AgMg(110) coating on AlN(101̄0) / ML-r²SCAN+rVV10 (remark: this method failed a lab check) / work of separation W_sep 1.75 J m⁻²
Tl(0001) coating on zinc blende-structured SiC(110) / ML-r²SCAN+rVV10 (remark: this method failed a lab check) / work of separation W_sep 1.34 J m⁻²
Re(0001) on C-ended Ti3AlC(001) (antiperovskite structure) / ML-r²SCAN+rVV10 (remark: this method failed a lab check) / work of separation W_sep 4.36 J m⁻²
Al3Sc(111) on Si-ended La2SiO5(010) (X1 oxyorthosilicate structure) / ML-r²SCAN+rVV10 (remark: this method failed a lab check) / work of separation W_sep 0.96 J m⁻²